Predictions of a model fitted to DFT for known or invented materials:

## ordered CuIn0.5Ga0.5O2 [#164], missing oxygen atom
ML-DFT-HSE06 results
remark: further charges may be stable
donor level (+1/0) above E_v: 0.54 eV

## LaH2/AlGaN2 (0001)
ML-DFT-r2SCAN results
interface energy E_int: 0.61 J/m²

## Cmce Ga(100) on Cmc21 ZrGeTe4(010)
ML-r2SCAN+rVV10 with HSE06 band edges results
remark: this method failed a lab check
n-type SBH: 0.43 eV

## LaIr2AlSn [#65]
ML-DFT-r2SCAN results
bulk elastic modulus: 135 GPa

## a-Fe51Ni26Zr16Nb7
ML-DFT-r2SCAN results
remark: a learned potential made the glass
density ρ: 7.85 g/cc

## monolayer MoTe2 on a HfN (100) electrode
ML-r2SCAN+rVV10 with HSE06 band edges results
remark: this method failed a lab check
n-type SBH: 0.50 eV

## Pd6Cu5Te [#71]
ML-DFT-r2SCAN results
plasma energy: 4.18 eV

## amorphous La0.8Y0.2Te1.29N0.14/Ge
ML-r2SCAN with hybrid band edges results
remark: a learned potential made the glass; this method failed a lab check
CBM of La0.8Y0.2Te1.29N0.14 relative to Ge: 1.64 eV

## Cs3Sc2TlZnF12 [#15]
ML-DFT-HSE06 results
electronic contribution to the dielectric constant: 2.38

## amorphous Si86C14 at 2.383 g/cm³
ML-r2SCAN+rVV10 results
remark: a learned potential made the glass
E-modulus: 132 GPa

## Y4LuCoAg2Ge4 [#156]
ML-DFT-r2SCAN results
plasma energy: 1.23 eV

## CaMg2As2 (0001) (P-3m1)/NaInSe2 (10-14) (R-3m) interface
ML-r2SCAN+rVV10 with HSE06 band edges results
VBM of CaMg2As2 relative to NaInSe2: 1.30 eV